Estimated by a model fitted to DFT

Crystal  Theory  Work per unit area to separate the interface into two free surfaces [J/m²]
PdCoO2(0001)/tungsten carbide (10-10)  ML-r²SCAN+rVV10  5.1